ML-DFT-r2SCAN predicts that cubic AuHfRhSc (space group F-43m) has a plasma frequency of 5.77 eV.

ML-DFT-r2SCAN predicts that monoclinic InLaNiPt<sub>7</sub>V<sub>6</sub> (space group C2/m) has a plasma frequency of 2.05 eV.

ML-r²SCAN, from the Fermi surface predicts that Al3Mg (space group Pm-3n) has an average Drude plasma frequency of 9.05 eV.

ML-DFT-r2SCAN gives cubic Co<sub>2</sub>MnPb (space group Fm-3m) a plasma frequency of 4.69 eV.

ML-DFT-r2SCAN predicts that tetragonal In<sub>2</sub>Zn (space group P4/mmm) has a plasma frequency of 9.15 eV.

ML-r²SCAN+rVV10 gives monoclinic Nb<sub>2</sub>S<sub>2</sub>Se (space group P2<sub>1</sub>/c) a plasma frequency of 1.62 eV.

ML-DFT-r2SCAN predicts that orthorhombic AlAu<sub>6</sub>GaSc<sub>6</sub>SeSi (space group Fmm2) has a plasma frequency of 2.47 eV.

ML-DFT-r2SCAN gives orthorhombic Ge<sub>2</sub>LuRh (space group Immm) a plasma frequency of 3.31 eV.